InAs–In0.625Al0.375As0.6875Sb0.3125 heterointerface (substrate: InAs(001)) by ML-HSE06+SOC (remark: this method failed a lab check) → CBO (In0.625Al0.375As0.6875Sb0.3125 − InAs) 0.6 eV
Ga0.8125In0.1875Sb–Zn0.5625Cd0.25Mg0.1875Te heterointerface (substrate: GaSb(001)) by ML-HSE06+SOC (remark: this method failed a lab check) → CBO (Zn0.5625Cd0.25Mg0.1875Te − In0.1875Ga0.8125Sb) 0.6 eV
Sn0.125Ge0.875–Sn0.03125Si0.96875 heterointerface (substrate: Ge(110)) by ML-HSE06+SOC (remark: this method failed a lab check) → CBO (Si0.96875Sn0.03125 − Ge0.875Sn0.125) -0.2 eV
GaAs0.5625P0.4375/Al0.5Ga0.5As on In0.0625Ga0.9375P(001) by ML-HSE06+SOC (remark: this method failed a lab check) → CBO (Al0.5Ga0.5As − GaAs0.5625P0.4375) -0.3 eV
In0.375Al0.1875Ga0.4375As–GaSb0.5625As0.4375 heterointerface (substrate: AlP0.3125Sb0.6875(001)) by ML-HSE06+SOC (remark: this method failed a lab check) → CBO (GaAs0.4375Sb0.5625 − In0.375Al0.1875Ga0.4375As) 0.2 eV
In0.625Ga0.375P/In0.125Al0.875P on GaAs0.9375P0.0625(001) by ML-HSE06+SOC (remark: this method failed a lab check) → CBO (In0.125Al0.875P − In0.625Ga0.375P) -0.2 eV
Al0.0625Ga0.9375As0.625P0.375–Al0.75In0.25As heterointerface (substrate: GaSb(001)) by ML-HSE06+SOC (remark: this method failed a lab check) → CBO (In0.25Al0.75As − Al0.0625Ga0.9375As0.625P0.375) 0.5 eV
GaN/Mg0.0625Cd0.0625Zn0.875O on AlN(0001) by ML-HSE06+SOC (remark: this method failed a lab check) → CBO (Mg0.0625Cd0.0625Zn0.875O − GaN) -0.5 eV
GaP0.125As0.875–Al0.6875Ga0.3125As0.625Sb0.375 heterointerface (substrate: GaAs(110)) by ML-HSE06+SOC (remark: this method failed a lab check) → CBO (Al0.6875Ga0.3125As0.625Sb0.375 − GaAs0.875P0.125) 0.0 eV
InAs–Ga0.3125In0.6875Sb heterointerface (substrate: InAs0.625Sb0.375(001)) by ML-HSE06+SOC (remark: this method failed a lab check) → CBO (In0.6875Ga0.3125Sb − InAs) 0.7 eV
In0.1875Ga0.8125As0.25Sb0.75–InSb0.25As0.75 heterointerface (substrate: GaSb(110)) by ML-HSE06+SOC (remark: this method failed a lab check) → CBO (InAs0.75Sb0.25 − In0.1875Ga0.8125As0.25Sb0.75) -0.4 eV
Cd0.875Hg0.125S–Cd0.4375Hg0.5625S heterointerface (substrate: Hg0.6875Cd0.3125Se(001)) by ML-HSE06+SOC (remark: this method failed a lab check) → CBO (Hg0.5625Cd0.4375S − Hg0.125Cd0.875S) -0.5 eV